Within an ML model of a dielectric-dependent hybrid with spin–orbit coupling, Ca0.5Pb0.5Zr0.75Sn0.25O3/KTaO3 on KTa0.75Sb0.25O3(001) (remark: this method failed a lab check) is found to have a hole barrier from the first layer into the second of 1.04 eV.
BiAl0.5Sc0.5O3/LaGa0.5Sc0.5O3 on SrTiO3(001) was studied in an ML model of a dielectric-dependent hybrid with spin–orbit coupling (remark: this method failed a lab check), where its hole barrier from the first layer into the second equals 0.91 eV.
Within an ML model of a dielectric-dependent hybrid with spin–orbit coupling, a BaTiO3/La0.5Y0.5Sc0.5In0.5O3 heterostructure, (001) orientation, at the in-plane lattice constant of K0.5Ag0.5Ta0.25Sb0.75O3 (remark: this method failed a lab check) is found to have a hole barrier from the first layer into the second of 0.35 eV.
Within an ML model of a dielectric-dependent hybrid with spin–orbit coupling, a Ca0.5Pb0.5Zr0.25Ti0.75O3/SrSnO3 heterostructure, (001) orientation, at the in-plane lattice constant of LaGaO3 (remark: this method failed a lab check) is found to have a hole barrier from the first layer into the second of 2.08 eV.
Within an ML model of a dielectric-dependent hybrid with spin–orbit coupling, a β-AlxIn1−xGaO3 (x = 0.5)/β-(AlxGa1−x)2O3 (x = 0.125) heterostructure, (001) orientation, at the in-plane lattice constant of β-Al2O3 (remark: this method failed a lab check) is found to have a hole barrier from the first layer into the second of 0.33 eV.
Within an ML model of a dielectric-dependent hybrid with spin–orbit coupling, YLuO3/Ba0.5Sr0.5HfO3 on BaGe0.5Ti0.5O3(001) (remark: this method failed a lab check) is found to have a hole barrier from the first layer into the second of 0.90 eV.
Within an ML model of a dielectric-dependent hybrid with spin–orbit coupling, a BiGaO3/PbSnxTi1−xO3 (x = 0.5) heterostructure, (001) orientation, at the in-plane lattice constant of NdGaO3 (remark: this method failed a lab check) is found to have a hole barrier from the first layer into the second of -0.01 eV.
LaScO3/BaTiO3 on BaSnO3(001) was studied in an ML model of a dielectric-dependent hybrid with spin–orbit coupling (remark: this method failed a lab check), where its hole barrier from the first layer into the second equals -0.36 eV.
Within an ML model of a dielectric-dependent hybrid with spin–orbit coupling, β-Ga2O3/β-Al0.25Ga1.75O3 on β-Al0.5Ga1.5O3(001) (remark: this method failed a lab check) is found to have a hole barrier from the first layer into the second of 0.00 eV.
a β-Al1.25In0.25Ga0.5O3/β-Al0.5In0.25Ga1.25O3 heterostructure, (−201) orientation, at the in-plane lattice constant of β-Al0.5Ga1.5O3 was studied in an ML model of a dielectric-dependent hybrid with spin–orbit coupling (remark: this method failed a lab check), where its hole barrier from the first layer into the second equals -0.28 eV.
Within an ML model of a dielectric-dependent hybrid with spin–orbit coupling, a SrHfxTi1−xO3 (x = 0.75)/PbZrxSn1−xO3 (x = 0.5) heterostructure, (001) orientation, at the in-plane lattice constant of LaInO3 (remark: this method failed a lab check) is found to have a hole barrier from the first layer into the second of -0.83 eV.
Within an ML model of a dielectric-dependent hybrid with spin–orbit coupling, a BiYO3/SrSnO3 heterostructure, (001) orientation, at the in-plane lattice constant of KTaO3 (remark: this method failed a lab check) is found to have a hole barrier from the first layer into the second of 1.81 eV.
Within an ML model of a dielectric-dependent hybrid with spin–orbit coupling, a KSbO3/PbHfxGe1−xO3 (x = 0.5) heterostructure, (001) orientation, at the in-plane lattice constant of SrTiO3 (remark: this method failed a lab check) is found to have a hole barrier from the first layer into the second of -1.30 eV.
a NaTaO3/SrSnO3 heterostructure, (001) orientation, at the in-plane lattice constant of KTaO3 was studied in an ML model of a dielectric-dependent hybrid with spin–orbit coupling (remark: this method failed a lab check), where its hole barrier from the first layer into the second equals 0.50 eV.
Within an ML model of a dielectric-dependent hybrid with spin–orbit coupling, a PbSnO3/BaZrO3 heterostructure, (001) orientation, at the in-plane lattice constant of PbSn0.5Ti0.5O3 (remark: this method failed a lab check) is found to have a hole barrier from the first layer into the second of 0.80 eV.
a β-Ga2O3/β-(AlxIn1−x)2O3 (x = 0.75) heterostructure, (010) orientation, at the in-plane lattice constant of β-Al0.75Ga1.25O3 was studied in an ML model of a dielectric-dependent hybrid with spin–orbit coupling (remark: this method failed a lab check), where its hole barrier from the first layer into the second equals 0.21 eV.
Within an ML model of a dielectric-dependent hybrid with spin–orbit coupling, YInO3/PbHfO3 on Y0.5Bi0.5Ga0.75Lu0.25O3(001) (remark: this method failed a lab check) is found to have a hole barrier from the first layer into the second of -0.58 eV.
a β-Al1.25In0.25Ga0.5O3/β-(AlxGa1−x)2O3 (x = 0.375) heterostructure, (001) orientation, at the in-plane lattice constant of β-Al1.25In0.5Ga0.25O3 was studied in an ML model of a dielectric-dependent hybrid with spin–orbit coupling (remark: this method failed a lab check), where its hole barrier from the first layer into the second equals -0.18 eV.
Ba0.5Pb0.5Hf0.75Ti0.25O3/Ba0.5Pb0.5Sn0.25Ti0.75O3 on Ba0.5Sr0.5Sn0.25Ge0.75O3(001) was studied in an ML model of a dielectric-dependent hybrid with spin–orbit coupling (remark: this method failed a lab check), where its hole barrier from the first layer into the second equals 0.14 eV.
Within an ML model of a dielectric-dependent hybrid with spin–orbit coupling, a NaxAg1−xTaO3 (x = 0.5)/BaTiO3 heterostructure, (001) orientation, at the in-plane lattice constant of K0.5Na0.5TaO3 (remark: this method failed a lab check) is found to have a hole barrier from the first layer into the second of 0.09 eV.
Within an ML model of a dielectric-dependent hybrid with spin–orbit coupling, a LaGaxSc1−xO3 (x = 0.25)/BaxSr1−xTiO3 (x = 0.5) heterostructure, (001) orientation, at the in-plane lattice constant of Ba0.5Pb0.5SnO3 (remark: this method failed a lab check) is found to have a hole barrier from the first layer into the second of -0.41 eV.
a β-Al1.25In0.5Ga0.25O3/β-(AlxGa1−x)2O3 (x = 0.75) heterostructure, (001) orientation, at the in-plane lattice constant of β-Ga2O3 was studied in an ML model of a dielectric-dependent hybrid with spin–orbit coupling (remark: this method failed a lab check), where its hole barrier from the first layer into the second equals 0.20 eV.
Within an ML model of a dielectric-dependent hybrid with spin–orbit coupling, a β-(AlxIn1−x)2O3 (x = 0.75)/β-Ga2O3 heterostructure, (001) orientation, at the in-plane lattice constant of β-AlIn0.25Ga0.75O3 (remark: this method failed a lab check) is found to have a hole barrier from the first layer into the second of -0.24 eV.
a PbSnO3/KTaxNb1−xO3 (x = 0.25) heterostructure, (001) orientation, at the in-plane lattice constant of BaHf0.75Ti0.25O3 was studied in an ML model of a dielectric-dependent hybrid with spin–orbit coupling (remark: this method failed a lab check), where its hole barrier from the first layer into the second equals 0.21 eV.
Within an ML model of a dielectric-dependent hybrid with spin–orbit coupling, an YxBi1−xScO3 (x = 0.5)/BaSnO3 heterostructure, (001) orientation, at the in-plane lattice constant of SrTiO3 (remark: this method failed a lab check) is found to have a hole barrier from the first layer into the second of 1.79 eV.
Within an ML model of a dielectric-dependent hybrid with spin–orbit coupling, PbSnO3/CaSnO3 on CaSnO3(001) (remark: this method failed a lab check) is found to have a hole barrier from the first layer into the second of 1.37 eV.
Within an ML model of a dielectric-dependent hybrid with spin–orbit coupling, a LaScxIn1−xO3 (x = 0.25)/SrHfO3 heterostructure, (001) orientation, at the in-plane lattice constant of KTaO3 (remark: this method failed a lab check) is found to have a hole barrier from the first layer into the second of 0.68 eV.
KTaO3/Ba0.5Ca0.5Sn0.25Ge0.75O3 on SrTiO3(001) was studied in an ML model of a dielectric-dependent hybrid with spin–orbit coupling (remark: this method failed a lab check), where its hole barrier from the first layer into the second equals -0.19 eV.
Within an ML model of a dielectric-dependent hybrid with spin–orbit coupling, a β-Al0.5In0.25Ga1.25O3/β-Al1.5In0.25Ga0.25O3 heterostructure, (−201) orientation, at the in-plane lattice constant of β-Al1.5In0.5O3 (remark: this method failed a lab check) is found to have a hole barrier from the first layer into the second of 0.36 eV.
PbSn0.75Ti0.25O3/BaSn0.5Ge0.5O3 on PrScO3(001) was studied in an ML model of a dielectric-dependent hybrid with spin–orbit coupling (remark: this method failed a lab check), where its hole barrier from the first layer into the second equals 0.77 eV.
a BaSnO3/KNbO3 heterostructure, (001) orientation, at the in-plane lattice constant of Ca0.5Pb0.5Hf0.25Sn0.75O3 was studied in an ML model of a dielectric-dependent hybrid with spin–orbit coupling (remark: this method failed a lab check), where its hole barrier from the first layer into the second equals -0.67 eV.
a BaTiO3/PbHfO3 heterostructure, (001) orientation, at the in-plane lattice constant of SrTiO3 was studied in an ML model of a dielectric-dependent hybrid with spin–orbit coupling (remark: this method failed a lab check), where its hole barrier from the first layer into the second equals -0.50 eV.